Estimated by a model fitted to DFT

Within estimated HSE06, a complex of chlorine substituting for carbon and substitutional nitrogen on the carbon sublattice in 4H-SiC is found to have a fixed-charge binding energy for Cl_C(-1) + N_C(+1) → Cl_C–N_C(0) of 0.79 eV.

One Mn atom in an interstitial position paired with Cr at an interstitial site at nearest-neighbour distance in rutile SnO2 was studied in surrogate HSE06 (remark: shallow levels aren't counted), where its ε(+6/+5) referenced to the valence band edge equals 0.42 eV.

A Sc atom occupying a Ga site paired with an extra, interstitial Na atom in wurtzite GaN was studied in ML-HSE06, where its binding energy with pair and constituents neutral equals 0.11 eV.

The Mn_Al-Zn_Al pair in wurtzite AlN in P63mc was studied in ML-HSE06 (remark: shallow levels aren't counted), where its location of ε(0/-1) above the valence band edge equals 1.85 eV.

Within ML-predicted HSE06, the +2 state of the Co interstitial in germanium is found to have a migration barrier of 0.47 eV.

Within surrogate HSE06, a single Sn atom replacing Al in the first coordination shell of substitutional Mg on the Al site in alpha-Al2O3 is found to have a fixed-charge binding energy (q = -2) of -0.31 eV.

Within surrogate HSE06, a nearest-neighbor pair of W replacing a Ga atom and Ga on the As site in zinc-blende GaAs is found to have a pair binding energy at total charge -1 of 1.58 eV.

Within ML-predicted HSE06, the Cu_i defect in the first coordination shell of La occupying one Zr site in monoclinic ZrO2 (remark: shallow levels aren't counted) is found to have an energy of the 0/-2 transition above the valence band top of 4.74 eV.

The In_Cd-Fe_i complex in zinc-blende CdTe was studied in ML-estimated HSE06, where its defect-pair binding energy for In_Cd(+1) + Fe_i(0) → In_Cd–Fe_i(+1) equals 0.09 eV.

Cl at a site normally held by P next to S substituting for P in ZB InP was studied in ML-HSE06 (remark: shallow levels aren't counted), where its position of the +3/+1 level above the VBM equals 0.79 eV.

A complex of carbon on the sulfur site and a chlorine interstitial in 2H-MoS2 was studied in surrogate HSE06, where its binding energy (positive if they attract) (between neutral defects) equals 1.96 eV.

Iron substituting for lanthanum beside calcium in place of one aluminum atom in rhombohedral LaAlO3 in R-3c was studied in ML-predicted HSE06, where its fixed-charge binding energy (q = +2) equals 0.96 eV.

The Li_i defect as a nearest neighbour of Li on the B sublattice in bulk hexagonal BN was studied in ML-predicted HSE06 (remark: shallow levels aren't counted), where its transition level above valence band (0/-1) equals 1.49 eV.

Within ML-predicted HSE06, an extra, interstitial copper atom paired with an extra, interstitial zinc atom in wurtzite ZnO is found to have a binding energy (positive if they attract) (between neutral defects) of -0.19 eV.

The Co interstitial immediately neighbouring the O vacancy in MgO in Fm-3m was studied in ML-predicted HSE06 (remark: shallow levels aren't counted), where its ε(+3/+2) − E_V equals 2.2 eV.

As_int carrying total charge +3 in ZnTe (zinc-blende) was studied in ML-estimated r2SCAN, where its long-range migration barrier equals 1.1 eV.

Within ML-estimated HSE06, nitrogen replacing an oxygen atom paired with a sodium atom at an interstitial site in hafnon, HfSiO4 is found to have an energy gain upon N_O(+4) + Na_i(+1) → N_O–Na_i(+5) of -0.94 eV.

As on Si's site next to interstitial K in diamond cubic Si in Fd-3m was studied in surrogate HSE06, where its binding energy (positive if they attract) (Fermi level at mid-gap) equals -0.39 eV.

Within estimated HSE06, the Hf_Ga-Sn_Ga complex in zinc-blende GaP in F-43m (remark: shallow levels aren't counted) is found to have a transition level below conduction band (+1/0) of 0.03 eV.

The +1 state of Cl on O moving with a neighbouring V_O in zircon, ZrSiO4 was studied in ML-predicted HSE06, where its migration barrier equals 4.35 eV.

Ba on Ti's site next to Si on Ti's site in anatase TiO2 was studied in surrogate HSE06, where its complex binding energy, Ba_Ti(0) + Si_Ti(0) → Ba_Ti–Si_Ti(0) equals 0.95 eV.

A nearest-neighbor pair of a Cl interstitial and Si replacing a Sb atom in zinc-blende GaSb in F-43m was studied in surrogate HSE06 (remark: shallow levels aren't counted), where its thermodynamic 0/-2 level above the valence band equals 0.71 eV.

An extra, interstitial N atom beside Sn at a Hf site in monoclinic HfO2 in P21/c was studied in ML-HSE06 (remark: shallow levels aren't counted), where its E(-1/-3) − E_VBM equals 3.67 eV.

Within estimated HSE06, the F_i defect paired with the Ni_i defect at nearest-neighbour distance in α-quartz GeO2 in P3121 (remark: shallow levels aren't counted) is found to have a 0/-1 thermodynamic level below the CBM of 1.81 eV.

Interstitial Mn atoms, q = 0 in In0.5Ga0.5As, with In and Ga in alternate (001) planes (the real alloy is mostly random) was studied in estimated HSE06, where its energy barrier for diffusion (excluding formation) equals 0.35 eV.

The O_Ge-O_i pair in SiGe, ordered as zinc blende (the real alloy is random) was studied in ML-estimated HSE06, where its reaction energy gain for O_Ge(-2) + O_i(0) → O_Ge–O_i(-2) equals 1.25 eV.

Interstitial Be next to the Ge_Ga substitutional defect in crystalline InGaZnO4, with Ga and Zn ordered in rows was studied in estimated HSE06, where its reaction energy gain for Ge_Ga(+1) + Be_i(+2) + 2 e⁻ → Ge_Ga–Be_i(+1) equals -0.61 eV.

Within ML-predicted r2SCAN, As_Rh–V_Rh pair in Rh in Fm-3m (fcc) is found to have a diffusion barrier of 1.49 eV.

Within estimated r2SCAN, Ge on interstitial sites carrying total charge +2 in bixbyite Y2O3 is found to have a migration barrier of 1.62 eV.

Within ML-predicted HSE06, the nearest-neighbour pair of C at a site normally held by Zr and Sr substituting for Zr in HfZrO4 in Pc (an ordered alloy) is found to have a binding energy of the neutral pair of 1.92 eV.

Within surrogate HSE06, a complex of Lu at a C site and a K_i interstitial in diamond (C) (remark: shallow levels aren't counted) is found to have a ε(+2/+1) above the valence band maximum of 0.82 eV.

Within estimated r2SCAN, Sn atom at an interstitial site in charge state +4 in rhombohedral LiTaO3 is found to have a migration barrier of 3.21 eV.